Surrogate-model predictions

Q: What does ML-estimated HSE06 give for the nearest-neighbour pair of S substituting for O and one Ta atom in place of a host Hf atom in polar orthorhombic HfO2 (Pca21) (remark: shallow levels aren't counted)?
A: The thermodynamic 0/-1 level above the valence band is 4.87 eV.

Task: estimate the ML-HSE06 result for B on Ca's site next to interstitial vanadium (V, which isn't a vacancy) in CaF2 (Fm-3m).
Answer: binding energy for neutral pair from neutral constituents (positive means attraction) 2.97 eV

Q: What does surrogate HSE06 give for one B atom in place of a host Al atom adjacent to the Li interstitial in w-AlN?
A: The binding energy (positive if they attract) (B_Al(0) + Li_i(+1) → B_Al–Li_i(+1)) is 0.49 eV.

Task: estimate the ML-predicted HSE06 result for substitutional Na on the C site adjacent to one Be atom in place of a host Si atom in 4H-SiC (P63mc).
Answer: fixed-charge binding energy (q = +3) 3.52 eV

Task: estimate the ML-predicted HSE06 result for a F_i interstitial beside the Si vacancy in α-quartz SiO2 (P3221).
Answer: fixed-charge binding energy (q = -5) -1.56 eV

Task: estimate the estimated HSE06 result for Li on the Ga sublattice in the first coordination shell of Y on the Ga sublattice in wurtzite GaN (remark: shallow levels aren't counted).
Answer: -1/-2 level relative to the VBM 1.25 eV

Q: What does ML-HSE06 give for the nearest-neighbour pair of a single C atom replacing Te and a single F atom replacing Te in zinc-blende CdTe (F-43m) (remark: shallow levels aren't counted)?
A: The transition level above valence band (+1/-1) is 0.31 eV.

Q: What does ML-estimated HSE06 give for C occupying one O site paired with Mo substituting for Sn at nearest-neighbour distance in rutile SnO2 (P42/mnm)?
A: The binding energy when E_F lies at the conduction band's bottom is 1.54 eV.

Q: What does surrogate HSE06 give for Cl on O moving with a neighbouring V_O [+1] in TiO2 (rutile)?
A: The diffusion barrier is 2.55 eV.

Task: estimate the ML-estimated HSE06 result for the P_Ga-Ga_i complex in monoclinic Ga2O3.
Answer: reaction energy gain for P_Ga(+2) + Ga_i(+3) → P_Ga–Ga_i(+5) -1.51 eV

Q: What does ML-predicted HSE06 give for a complex of a Ge_Al substitution and interstitial C in corundum (Al2O3)?
A: The energy gain upon Ge_Al(-1) + C_i(-1) → Ge_Al–C_i(-2) is 1.42 eV.

Q: What does ML-estimated r2SCAN give for P(Ti) diffusing via V(Ti) in TiN (rock-salt)?
A: The migration barrier is 3.7 eV.

Task: estimate the ML-HSE06 result for substitutional Ta on the B site as a nearest neighbour of a vacancy on the B sublattice in hexagonal BN (remark: shallow levels aren't counted).
Answer: energy of the +1/0 transition below the conduction band bottom 3.41 eV

Task: estimate the ML-estimated HSE06 result for Zn at a site normally held by Ge immediately neighbouring P occupying one Ge site in diamond-cubic Ge.
Answer: binding energy (attraction positive) for P_Ge(+1) + Zn_Ge(-2) → P_Ge–Zn_Ge(-1) 0.9 eV

Q: What does ML-HSE06 give for the Mg-on-Zn substitution paired with the Cl_O substitutional defect at nearest-neighbour distance in wurtzite ZnO?
A: The binding energy (positive if they attract) (Cl_O(+1) + Mg_Zn(0) → Cl_O–Mg_Zn(+1)) is -0.11 eV.

Task: estimate the surrogate HSE06 result for In substituting for C adjacent to the Sn-on-C substitution in C (Fd-3m).
Answer: binding energy (positive if they attract) (In_C(-1) + Sn_C(0) → In_C–Sn_C(-1)) -2.12 eV

Task: estimate the ML-predicted HSE06 result for a nearest-neighbor pair of a Fe atom at an interstitial site and Ge on the Si site in β-Si3N4.
Answer: complex binding energy for total charge -1 1.53 eV

Task: estimate the surrogate r2SCAN result for interstitial Sc [+3] in rock-salt MgO.
Answer: kinetic barrier to long-range diffusion 2.26 eV

Q: What does ML-HSE06 give for N on Si's site next to interstitial Si in silicon?
A: The binding energy evaluated at the valence band's top is 2.43 eV.

Task: estimate the ML-HSE06 result for La substituting for Si next to substitutional P on the Si sublattice in sinoite (Si2N2O).
Answer: pair binding energy (La_Si(0) + P_Si(+1) → La_Si–P_Si(+1)) 0.72 eV

Q: What does estimated r2SCAN give for Ca migration by the interstitial mechanism in ZrSiO4 (I41/amd) (zircon-type, charge +2)?
A: The migration energy is 0.24 eV.

Q: What does ML-estimated HSE06 give for a niobium atom occupying a beryllium site beside arsenic on the oxygen site in wurtzite BeO?
A: The binding energy evaluated at the conduction band's bottom is 0.05 eV.

Q: What does ML-HSE06 give for Ti at a site normally held by Sn next to substitutional Br on the O site in alpha-SnO (P4/nmm)?
A: The binding energy in the neutral charge state is 0.1 eV.

Task: estimate the ML-predicted HSE06 result for Sn on Zr's site next to Te on O's site in monoclinic ZrO2.
Answer: binding energy (Fermi level at the conduction band's bottom) 0.58 eV